ML-r²SCAN gives SrPdF$_6$ [R$\bar{3}$] an in-plane (ab) hole effective mass of 8.1 m0.
ML-r2SCAN+U+rVV10 gives SrCoCl$_4$ [I4$_1$/a] an in-plane (ab) hole effective mass of 10.2 m0.
ML-r²SCAN gives MgZnS2 [P3m1] an in-plane (ab) hole effective mass of 1.17 m0.
ML-r2SCAN+U+rVV10 predicts that RbMg6V4PbBr24 [P312] has an in-plane (ab) hole effective mass of 16.3 m0.
ML-r²SCAN predicts that Gd3MnGaS7 [P63] has an in-plane (ab) hole effective mass of 3.2 m0.
ML-r²SCAN predicts that KPaO$_2$Te [P4mm] has an in-plane (ab) hole effective mass of 0.58 m0.
ML-r²SCAN gives magnesium silicon arsenide [I$\bar{4}$2d] an in-plane (ab) hole effective mass of 0.57 m0.
ML-r2SCAN+rVV10 gives KLaCdBr$_6$ [P$\bar{3}$1c] an in-plane (ab) hole effective mass of 9.1 m0.